Source of all values: a machine-learned model estimating the named method's output, not calculations or measurements. Some random noise has been added.

Q: What is the ML-predicted DFT-r2SCAN best-site segregation energy for the Pd2As/Si(001) interface with the Mg_Si substitutional defect (remark: an idealized interface)? A: -3.2 eV.
The interfacial dopant segregation energy for interstitial Li at the interface of Mo on Si(111) (remark: an idealized interface), according to ML-predicted DFT-r2SCAN, is -0.72 eV.
The ML-predicted DFT-r2SCAN value of the interface segregation energy (lowest-energy interface site minus semiconductor bulk site) for the Sb-on-Ge substitution at the interface of Ge(111) with an overlayer of Yb3Ge5 (AlB2 type with ordered vacancies) (remark: an idealized interface) is -0.71 eV.
For the interface segregation energy of the Mo interstitial at the interface of Y2In on SiGe(001) (remark: an idealized interface), ML-predicted DFT-r2SCAN yields about -2.3 eV.
Applied to the TaB2 (AlB2 type)/Si(001) interface with Ga occupying one Si site (remark: an idealized interface), ML-predicted DFT-r2SCAN gives the interfacial segregation energy as -0.9 eV.
As for substitutional Mg on the Si site located at the SiGe(110)/Ta boundary (remark: an idealized interface), the dopant segregation energy (positive if the dopant prefers the semiconductor interior to every interface site) with ML-predicted DFT-r2SCAN comes out at -2.3 eV.
The ML-predicted DFT-r2SCAN data give the segregation energy for one Ta atom in an interstitial position where WSi2 (MoSi2 type) meets SiGe(001) (remark: an idealized interface) as -2.9 eV.
The segregation energy (minimum dopant energy over interface sites minus its energy within the semiconductor) obtained with ML-predicted DFT-r2SCAN for the Na_i defect at the Si(110) face beneath a layer of CaSi (CrB type) (remark: an idealized interface) is -0.1 eV.
Turning to a single Al interstitial at the Si(111) face beneath a layer of NbGe2 (CrSi2 type) (remark: an idealized interface), the ML-predicted DFT-r2SCAN segregation energy (best interface site versus semiconductor bulk, negative values favour pile-up) amounts to -3.07 eV.
This section concerns Zn on a host lattice site at the Ge(001) face beneath a layer of HfO2 (remark: an idealized interface; a learned potential made the glass), whose solute segregation energy (energy with the dopant at its preferred interface site less that with it in the semiconductor) in ML-predicted DFT-r2SCAN is about -0.4 eV.
The ML-predicted DFT-r2SCAN data give the segregation energy per dopant atom for one Cu atom in an interstitial position located at the Ge(001)/PrYO3 boundary (remark: an idealized interface; a learned potential made the glass) as -1.2 eV.
Within ML-predicted DFT-r2SCAN, the segregation energy (negative when the best interface site is more stable than a site inside the semiconductor) for a substitutional Ge atom at the interface of Si(001) with an overlayer of Ti (remark: an idealized interface) comes to 0.0 eV.
ML-predicted DFT-r2SCAN puts the segregation energy per atom (most stable interface position minus a position inside the semiconductor) for an interstitial Au atom at the interface between La0.6Al0.4O1.5 and Ge(001) (remark: an idealized interface; a learned potential made the glass) at -2.2 eV.
